According to ML-r²SCAN+D3, amorphous Ge16As19Si16Se49 (remark: a learned potential made the glass) has an energy of formation per atom of -0.18 eV/atom.
At the ML-r2SCAN meta-GGA level, a dilute S impurity in bcc tungsten shows a solution enthalpy referenced to the pure solute element of 2.77 eV.